Rough figures, taken from calculations and perturbed at random

monoclinic HfO2 (space group P21/c), Ti on Hf's site next to interstitial O
functional: approximate HSE
binding energy of the complex ((Ti_Hf–O_i)^{-4} formed from Ti_Hf^{-2} + O_i^{-2}, positive means attraction): -0.11 eV